rhombohedral magnesium hexafluorogermanate (MgGeF6) in R-3; ML-HSE06; electronic polarizability: 5.39 Å³ per formula unit
monoclinic ZnBeS2 in Cm; ML-r²SCAN; specific heat at constant volume at 298 K: 0.592 J g⁻¹ K⁻¹
triclinic Sc3In2CoGe2BRh3 in P1; ML-r²SCAN; average imaginary part of the interband relative permittivity (800–2500 nm): 27.2
rhombohedral NaDyS2 in R-3m; ML-r²SCAN; polaron binding energy E_p (holes): 92 meV
orthorhombic NaPrGeO4 in Pnma, evaluated at temperature T = 300 K; ML-r²SCAN; anharmonic linewidth/frequency (heat-capacity-weighted, %): 2.45
film of Zr3GeO8(101) on MgAl2O4(100); ML-r2SCAN+rVV10; interfacial dipole shift: -1.93 eV
La4CeSe2S in Imma; ML-r2SCAN+rVV10; R at λ = 650 nm: 50.1 %
monoclinic Sr7Mg6Zr6F50 in C2; ML-r2SCAN + spin-orbit coupling; coefficient α of the linear-in-k spin splitting in the conduction band: 0.0635 eV Å